CaTc–ZrO<sub>2</sub> interface; ML-r²SCAN (remark: a learned potential made the glass; this method failed a lab check); effective metal work function 3.56 eV
PoSO<sub>4</sub> (P6<sub>3</sub>mc); ML-HSE06 (remark: without LO-TO splitting); top zone-centre optical mode 1106 cm⁻¹